- Y2ZrS5 [Pnma, no. 62]: ML-r2SCAN integrated IR intensity (strongest peak) 870 km/mol